Estimated by a model fitted to DFT

When MoB(001) on a MgCu$_{2}$(100) substrate is calculated with estimated r2SCAN+rVV10, the W$_{sep}$ is 3.19 J m⁻².
We ran estimated r2SCAN+rVV10 on HfB$_{2}$(11-20) on an Al(111) substrate and found that its W$_{sep}$ is 3.14 J m⁻².
We ran estimated r2SCAN+rVV10 on Bi$_{2}$OS$_{2}$(001) on a Na$_{2}$O(110) substrate and found that its W$_{sep}$ is 0.56 J m⁻².
We ran estimated r2SCAN+rVV10 on TaNi$_{3}$(010) on a Cu(110) substrate and found that its W$_{sep}$ is 4.16 J m⁻².
When LuTaO$_{4}$(010) on a TeO$_{2}$(110) substrate is calculated with estimated r2SCAN+rVV10, the W$_{sep}$ is 0.65 J m⁻².
We ran estimated r2SCAN+rVV10 on NbP(001) on a TiSi$_{2}$(010) [Cmcm] substrate and found that its W$_{sep}$ is 4.14 J m⁻².
When LiI(111) on a KSmS$_{2}$(0001) substrate is calculated with estimated r2SCAN+rVV10, the W$_{sep}$ is 0.67 J m⁻².
We ran estimated r2SCAN+rVV10 on P63/mmc Er(10-10) on Pm-3m HoMg(110) and found that its W$_{sep}$ is 2.04 J m⁻².
When Sb$_{2}$S$_{3}$(100) on a ZnSe(100) substrate is calculated with estimated r2SCAN+rVV10, the W$_{sep}$ is 0.31 J m⁻².
When HgIn(01-12) on a V$_{2}$O$_{5}$(001) substrate is calculated with estimated r2SCAN+rVV10 (remark: this method failed a lab check: work of separation), the W$_{sep}$ is 0.91 J m⁻².
We ran estimated r2SCAN+rVV10 on Co₂FeSi(111) grown on potassium hexachloroplatinate (111) (remark: this method failed a lab check: work of separation) and found that its W$_{sep}$ is 1.13 J m⁻².
When Sc(0001) on Co-ended CoSi(111) (FeSi structure) is calculated with estimated r2SCAN+rVV10 (remark: this method has passed no lab check, and failed one on pairs that react), the W$_{sep}$ is 3.78 J m⁻².
We ran estimated r2SCAN+rVV10 on TaN(10-10) [P-6m2] on an Ag$_{3}$Sn(001) substrate and found that its W$_{sep}$ is 1.1 J m⁻².
When Ta(110) on a rhombohedral Al$_{2}$O$_{3}$(01-12) substrate is calculated with estimated r2SCAN+rVV10 (remark: this method failed a lab check: work of separation), the W$_{sep}$ is 2.04 J m⁻².
We ran estimated r2SCAN+rVV10 on Mg(10-10) on a ScGe$_{2}$(010) substrate and found that its W$_{sep}$ is 1.95 J m⁻².
When I4/m Ga2Te5(101) on C2/c BiO2(001) is calculated with estimated r2SCAN+rVV10, the W$_{sep}$ is 1.32 J m⁻².